Surrogate-model predictions

{"formula": "zinc-blende BAs", "case": "Mg substituting for B next to interstitial N", "xc": "ML-predicted HSE06", "binding energy (positive if they attract) (Mg_B(-1) + N_i(-1) → Mg_B–N_i(-2)) [eV]": -0.33}
{"formula": "4H-SiC", "case": "chlorine replacing a carbon atom next to a beryllium atom at an interstitial site", "xc": "ML-HSE06", "remark": "shallow levels aren't counted", "transition level above valence band (0/-1) [eV]": 2.75}
{"formula": "ZnTe", "sg": "F-43m", "case": "Cu migration by the interstitial mechanism, zinc-blende, charge +2", "xc": "surrogate r2SCAN", "migration barrier [eV]": 0.41}
{"formula": "silicon", "case": "Be at an interstitial site and one Co atom in an interstitial position side by side", "xc": "ML-predicted HSE06", "energy released by the reaction Be_i(0) + Co_i(0) → Be_i–Co_i(0) [eV]": 0.59}
{"formula": "BN", "case": "Pt in interstitial configuration carrying total charge +2, hexagonal", "xc": "ML-predicted r2SCAN", "migration barrier [eV]": 0.64}
{"formula": "zircon, ZrSiO4", "case": "Se(O) diffusing via V(O) in the 0 charge state", "xc": "surrogate r2SCAN", "migration enthalpy [eV]": 4.15}
{"formula": "beta-Ga2O3", "sg": "C2/m", "case": "complex of interstitial Ga and interstitial O at nearest-neighbour separation", "xc": "ML-predicted HSE06", "energy lowering upon pairing, Ga_i(+3) + O_i(-2) → Ga_i–O_i(+1) [eV]": 3.6}
{"formula": "monoclinic HfO2", "case": "single S atom replacing O adjacent to the C interstitial", "xc": "estimated HSE06", "fixed-charge binding energy (q = +6) [eV]": -0.99}
{"formula": "bixbyite In2O3", "sg": "Ia-3", "case": "N_O-Cu_i complex", "xc": "estimated HSE06", "remark": "shallow levels aren't counted", "+1/0 ionization level above the VBM [eV]": 1.86}
{"formula": "wurtzite GaN", "case": "interstitial Ga beside a Cu_i interstitial", "xc": "ML-predicted HSE06", "remark": "shallow levels aren't counted", "thermodynamic +4/+2 level above the valence band [eV]": 1.19}
{"formula": "rhombohedral LaAlO3", "case": "complex of magnesium substituting for aluminum and substitutional silicon on the lanthanum sublattice", "xc": "ML-HSE06", "binding energy of the pair in charge state +2 [eV]": 0.72}
{"formula": "diamond-cubic Ge", "sg": "Fd-3m", "case": "1NN complex of Bi on the Ge sublattice with the Mn_i defect", "xc": "ML-estimated HSE06", "charge-conserving binding energy for Bi_Ge(+1) + Mn_i(0) + e⁻ → Bi_Ge–Mn_i(0) [eV]": 0.25}